Approximate values from a learned model for real and hypothetical materials.

Q: What does ML-r2SCAN+rVV10 with HSE06 band edges give for the Na2HgO2(110)/CdTe(110) interface?
A: The ΔE_v (Na2HgO2 relative to CdTe) is -1.57 eV.

Q: What does ML-r2SCAN+rVV10 with HSE06 band edges give for the SrMoO4(001)/GeS(100) interface?
A: The ΔE_v (SrMoO4 relative to GeS) is -3.19 eV.

Q: What does ML-r2SCAN+rVV10 with HSE06 band edges give for the SrF2(111)/BaSnO3(110) interface?
A: The ΔE_v (SrF2 relative to BaSnO3) is -2.57 eV.

Q: What does ML-r2SCAN+rVV10 with HSE06 band edges give for P42/nmc HfO2(100) on Fd-3m Ge(100), fit 4?
A: The ΔE_v (HfO2 relative to Ge) is -4.31 eV.

Task: estimate the ML-r2SCAN+rVV10 with HSE06 band edges result for the LaOBr(001)/cubic HfO2(110) interface.
Answer: ΔE_v (LaOBr relative to HfO2) -1.75 eV

Task: estimate the ML-r2SCAN+rVV10 with HSE06 band edges result for the Sb2TeSe2(0001)/Cs2S(001) interface.
Answer: ΔE_v (Sb2TeSe2 relative to Cs2S) -0.22 eV

Task: estimate the ML-r2SCAN+rVV10 with HSE06 band edges result for I4mm Pb2ZrTiO6(110) [perovskite (100)] on Pn-3m Cu2O(110).
Answer: ΔE_v (Pb2ZrTiO6 relative to Cu2O) -1.35 eV

Task: estimate the ML-r2SCAN+rVV10 with HSE06 band edges result for the PbSe(110)/ScAl3N4(010) [wurtzite (11-20)] interface.
Answer: ΔE_v (PbSe relative to ScAl3N4) 1.71 eV